# ML estimates for materials that may not exist

We ran ML-r2SCAN on a (01-1)-oriented ScMoGe3O9 surface [P-1] and found that its ionization potential (IP) is 5.46 eV.